Estimates, from a fitted model

# ML-estimated Debye temperature [K]; ML-estimated formation enthalpy [eV per atom]; ML-estimated total thermal conductivity [W/(m K)]; ML-estimated mean atomic volume [Å³]; ML-estimated Young modulus [GPa]
AlAu2Y2 = 226, -0.82, 12, 21.9, 95
PdTi3 = 348, -0.39, 13, 16.19, 137
Pa-3 TaAs2O7 = 366, -1.97, 5.2, 14.89, 106
TiNiIn3.7Ga0.3 = 251, -0.28, 17, 19.25, 115
R-3m YCsS2 = 267, -2.17, 2.3, 28.7, 69
RhPdSmO4 = 368, -1.96, 3.7, 12.38, 156
AuCu4Nd = 260, -0.29, 24, 15.49, 110
ZnCuBi = 191, -0.02, 34, 20.1, 63
CdGe2B2O8 = 505, -2.18, 3.9, 10.80, 147
Im-3m Nb0.79Hf0.21 = 227, -0.07, 23, 18.85, 86
Bi0.75S0.25 = 141, -0.16, 0.77, 30.4, 44.8
YSi2Rh3 = 467, -1.07, 25, 15.46, 257
P4/nmm ZrAs1.18P0.4Se0.39 = 372, -1.12, 5.6, 19.01, 159
Nb4P2Si = 454, -0.90, 14, 15.54, 290
P-62m NiInGd = 233, -0.53, 12, 20.4, 88
Ni2AlHo = 312, -0.55, 26, 16.04, 128